ML estimates for possibly hypothetical materials (not first-principles results)

AgCaCo2Si in No. 44
functional: ML-r²SCAN
remark: probably metallic, and in good metals electrons carry most of the heat
minimal lattice thermal conductivity (k_min): 0.85 W/(m K)